{"compound": "ZrSb4RuPt2", "space_group": "P42/mmc", "method": "ML-r²SCAN+rVV10", "ρλ along the most favorable axis [×10⁻¹⁶ Ω m²]": 19}
{"compound": "O1 Ru4 Te1 W2", "space_group": "P4/mmm, No. 123", "method": "ML-DFT (r2SCAN)", "crystal density [g/cm3]": 13}